Values estimated by a neural network for materials that may not exist (not first-principles results)

At the ML-r²SCAN level, CeCo2As2 (I4/mmm, #139) shows a unscreened plasma energy of free electrons of 3.05 eV.

At the ML-r2SCAN+rVV10 level, Ni2VSe3 (P21/m) shows a density of 6.06 g/cm³.